Machine-learning estimates, not calculations

alpha-Al2O3, Be_Al–C_O center by surrogate HSE06 hybrid DFT → association energy for neutral pair from neutral constituents (isolated defects minus complex) 2.75 eV
monoclinic ZrO2, Cu_Zr–Ta_Zr center by estimated HSE06 hybrid DFT → association energy for neutral pair from neutral constituents (isolated defects minus complex) 3.99 eV